# Properties predicted by machine learning for real and hypothetical materials

At the ML-r2SCAN with hybrid band edges level, amorphous Sc0.9Mg0.1Te1.45 on 4H-SiC (remark: a learned potential made the glass; this method failed a lab check) shows an electron barrier of 0.30 eV.

At the ML-r²SCAN level, Zr2Ti9Cu5Ni6 (Cmmm, no. 65) shows a resistivity at 300 K of 85 μΩ cm.

According to ML-HSE06, AuTaSb (P4/nmm) has a predicted band gap of 0.00 eV.

At the ML-r²SCAN level, Sr3Cu3IrAu (P4/mmm, no. 123) shows a plasma frequency of 3.50 eV.

According to an ML model of the study of adsorption in HSE06 (starting from r2SCAN's structures), the (102) surface of AlFe5Ni3Pt2 (P-42m) has an adsorption energy of H by HSE06 of -0.76 eV.

At the ML-r²SCAN level, V_Hf^× in ordered Hf0.8Zr0.2Rh (P4/mmm, no. 123) (under hafnium-rich conditions) shows a formation energy of 1.73 eV.

At the ML-r2SCAN+rVV10 with HSE06 band edges level, Fm-3m Rb2S(110) on P21/c SrBiO3(10-1) shows a valence offset (film less substrate) of -0.55 eV.

At the ML-r2SCAN+U and HSE06 level, Ca2FeAsO6 (P2_1/m, no. 11) shows a static dielectric constant of 26.3.

At the ML-r2SCAN with HSE06's shift level, a-Si–La–O–N (24.2 at.% Si, 16.8 at.% La, 29.5 at.% O and 29.5 at.% N) (remark: a learned potential made the glass; this method failed a lab check) shows a predicted Tauc gap of 4.10 eV.

At the ML-r2SCAN+rVV10 level, the Pt(001)/SnO(001) interface (remark: this method failed a lab check) shows a work of separation of 2.57 J/m².

At the ML-r²SCAN level, La2N2Se (C2/c) (remark: without LO-TO splitting) shows a highest zone-center phonon frequency of 1051 cm⁻¹.

At the ML-r2SCAN+rVV10 level, a-Bi17Sb34Se49 (remark: a learned potential made the glass) shows a density of 5.78 g/cm³.